Estimates for ideal, clean interfaces

We ran ML-r2SCAN+rVV10 on the CaZnF4(001) (I41/a)/CaO(100) (Fm-3m) interface and found that its interface separation energy is 0.96 J m⁻².
When Pm-3m ThTe(110) on I-42d CuGaS2(101) is calculated with ML-r2SCAN+rVV10 (remark: this method failed a lab check: work of separation), the interface separation energy is 1.52 J m⁻².
When the HfSiS(001) (P4/nmm)/YPd3(111) (Pm-3m) interface is calculated with ML-r2SCAN+rVV10, the interface separation energy is 1.39 J m⁻².
When the TaO2(110) (P42/mnm)/TaAs2(10-1) (C2/m) interface is calculated with ML-r2SCAN+rVV10, the interface separation energy is 1.13 J m⁻².
We ran ML-r2SCAN+rVV10 on the KBr(110) (Fm-3m)/Na2O(110) (Fm-3m) interface and found that its interface separation energy is 0.49 J m⁻².
We ran ML-r2SCAN+rVV10 on the Nb3B2(111) (P4/mbm)/Ni2Si(101) (Pnma) interface and found that its interface separation energy is 4.52 J m⁻².
We ran ML-r2SCAN+rVV10 on the BaNb4O6(001) (P4/mmm)/NaCl(110) (Fm-3m) interface (remark: this method failed a lab check: work of separation) and found that its interface separation energy is 0.77 J m⁻².
We ran ML-r2SCAN+rVV10 on the Ni3P(110) (I-4)/Ti2C(110) (Fd-3m) interface and found that its interface separation energy is 4.09 J m⁻².
When the Mg(0001) (P63/mmc)/ZrS2(0001) (P-3m1) interface is calculated with ML-r2SCAN+rVV10 (remark: this method failed a lab check: work of separation), the interface separation energy is 0.77 J m⁻².
When the NbRuSb(110) (F-43m)/PbTiO3(110) (Pm-3m) interface is calculated with ML-r2SCAN+rVV10, the interface separation energy is 2 J m⁻².
When the Nb3S4(11-20) (P63/m)/GaSe(0001) (P-6m2) interface is calculated with ML-r2SCAN+rVV10 (remark: this method failed a lab check: work of separation), the interface separation energy is 0.24 J m⁻².
We ran ML-r2SCAN+rVV10 on Pt3Sn(111) on Mg-ended KMgF3(001) (cubic perovskite structure) (remark: this method failed a lab check: a work of adhesion's change between two substrates) and found that its work of interfacial separation per unit area is 0.5 J m⁻².
When Cmcm La3TaO7(001) on Fm-3m BaF2(110) is calculated with ML-r2SCAN+rVV10, the interface separation energy is 0.85 J m⁻².
When the CrB4(101) (Pnnm)/Sc2S3(001) (Fddd) interface is calculated with ML-r2SCAN+rVV10 (remark: this method failed a lab check: work of separation), the interface separation energy is 1.25 J m⁻².
We ran ML-r2SCAN+rVV10 on the ZrRu(100) (Pm-3m)/Al2O3(0001) (R-3c) interface (remark: this method failed a lab check: work of separation) and found that its interface separation energy is 2.11 J m⁻².
We ran ML-r2SCAN+rVV10 on C2/c BiVO4(110) on P3121 Se(10-10) and found that its interface separation energy is 0.3 J m⁻².